At 300 K, KZnBiSe3 has an ML-estimated bandgap of 1.8 eV.
yeah HfSb has an ML-estimated formation enthalpy per atom of -0.62 eV/at.
EuP₂C₂O₂ sample notes — ML-estimated highest zone-centre phonon frequency should be 1701 cm⁻¹.
Update: ZnAs₂S₆ ML-estimated thermal conductivity is 2.95 W/(m K).
The ML-estimated Debye temperature θ_D of Ta4Pd3Mn16 lies near 310 K.
Key facts about Re₀.₈₂Mo₀.₁₈
• ML-estimated Debye temperature Θ_D: 370 K
potassium metagermanate has an ML-estimated formation enthalpy of -2.0 eV/atom.
At room temperature the ML-estimated static dielectric constant of BaGeTeO₆ is approximately 7.1.
Hi all, just a reminder that the ML-estimated room-temperature thermal conductivity of HfSr₂Se₂S₂ [I4/mmm, No. 139] is 0.60 W/(m K).
props['Hf₂Ba₃Se₇']['ML-estimated room-temperature thermal conductivity'] = '0.60 W/(m K)'
Right, the ML-estimated band gap of HBiSeO is 0.64 electron volts.
The ML-estimated thermal conductivity κ of InTe₀.₉₈Se₀.₀₂ at room temperature is 0.22 W/(m K).
CoSbS₂O -> ML-estimated room-temperature thermal conductivity: 1.36 W m⁻¹ K⁻¹
> what's the room-temperature ML-estimated thermal conductivity of DyBi₃O₆?
1.07 W/(m K)
// Cu₃CaSi₄O₁₂: ML-estimated static dielectric constant is 10.5
Just to confirm, the room-temperature ML-estimated linear thermal expansion coefficient of Ba2BiSb4 is 10.0 ×10⁻⁶ K⁻¹.